At the ML-HSE06 with spin-orbit coupling where it matters, averaged at 300 K, over all directions level, monoclinic Ga7 In1 Mg24 N24 (space group Cc) shows an average hole effective mass (HSE06) of 3.3 m_0.

According to ML-r2SCAN+rVV10, orthorhombic S5 Sn1 Sr3 (space group Pnma) has a valence-band hole effective mass of 1.71 m_0.

According to ML-r2SCAN+rVV10, BaN2I2 (space group C2/m) has a valence-band hole effective mass of 2.89 m_0.

At the ML-r2SCAN+U level, monoclinic Br1 Co5 O13 Sr5 (space group C2/m) shows a valence-band hole effective mass of 4.4 m_0.

At the ML-DFT (r2SCAN) level, triclinic Ca6 Nb1 O18 Sb3 V2 (space group P-1) shows a valence-band hole effective mass of 3.8 m_0.

According to ML-DFT (r2SCAN), CsLiBe2P2 (space group P-3m1) has a valence-band hole effective mass of 0.57 m_0.

At the ML-DFT (r2SCAN) level, Ra2HgTeO6 (space group P1) shows a valence-band hole effective mass of 1.76 m_0.

According to ML-r2SCAN+rVV10, C13H17FO3Si (space group P21) has a valence-band hole effective mass of 10.6 m_0.

At the ML-DFT (r2SCAN) level, Ca3AuAs3 (space group P213) shows a valence-band hole effective mass of 0.74 m_0.

According to ML-DFT (r2SCAN), cubic Al1 B1 Li2 O4 (space group F-43m) has a valence-band hole effective mass of 2.59 m_0.

According to ML-DFT (r2SCAN), monoclinic Mg1 O3 Zr1 (space group P2_1/m) has a valence-band hole effective mass of 2.48 m_0.

According to ML-r2SCAN+rVV10, triclinic C24H32I2NiO10 (space group P-1) has a valence-band hole effective mass of 10.2 m_0.

According to ML-r2SCAN+U, monoclinic Al2 Cl1 O6 Ti1 (space group P2_1/c) has a valence-band hole effective mass of 5.6 m_0.

At the ML-r2SCAN+rVV10 level, monoclinic Ca13 H14 I2 N4 O1 Zn1 (space group P2/c) shows a valence-band hole effective mass of 7.2 m_0.

At the ML-r2SCAN+rVV10 level, monoclinic Br1 Cs3 F1 H1 (space group P2_1/m) shows a valence-band hole effective mass of 9.5 m_0.

According to ML-r2SCAN+U+rVV10, orthorhombic Cl11 Cs2 Rb1 Sn2 V2 (space group Immm) has a valence-band hole effective mass of 2.90 m_0.

At the ML-r2SCAN+U level, monoclinic Co2 O4 Sr1 (space group Cm) shows a valence-band hole effective mass of 5.0 m_0.

According to ML-r2SCAN+rVV10, Nb3SICl6 (space group P3m1) has a valence-band hole effective mass of 8.2 m_0.

According to ML-DFT (r2SCAN), rhombohedral Al1 H6 Tb1 (space group R-3m) has a valence-band hole effective mass of 0.61 m_0.

At the ML-r2SCAN+U level, monoclinic Cu1 Na8 O18 P2 V4 (space group P2_1/c) shows a valence-band hole effective mass of 26.8 m_0.

According to ML-DFT (r2SCAN), tetragonal Ag1 As1 Ga2 Se2 (space group I-4m2) has a valence-band hole effective mass of 0.62 m_0.

At the ML-DFT (r2SCAN) level, KScTeO (space group P1) shows a valence-band hole effective mass of 0.83 m_0.

At the ML-r2SCAN+rVV10 level, rhombohedral Ca1 Ce1 Sb2 (space group R-3m) shows a valence-band hole effective mass of 1.15 m_0.

According to ML-DFT (r2SCAN), triclinic Ca1 Fe1 H8 Mg2 (space group P-1) has a valence-band hole effective mass of 9.8 m_0.